glassy FeNbB (atomic ratio Fe:Nb:B = 57:21:22)
functional: ML-r2SCAN meta-GGA
remark: a learned potential made the glass
mean coordination: 12.0

TiTe glass (atomic ratio Ti:Te = 51:49)
functional: ML-r2SCAN+rVV10
remark: a learned potential made the glass
mean coordination: 7.3

SiTeSe glass (atomic ratio Si:Te:Se = 24:21:55)
functional: ML-r2SCAN+rVV10
remark: a learned potential made the glass
mean coordination: 2.5

amorphous Si76C24 at 2.482 g/cm³
functional: ML-r2SCAN+rVV10
remark: a learned potential made the glass; the potential biases the coordination
mean coordination: 3.9